Estimates for ideal, clean interfaces

{"compound": "ZnSb2O6 (100) covered by Ag2GeS3 (110)", "method": "ML-estimated r2SCAN+rVV10", "work of separation [J m-2]": 0.94}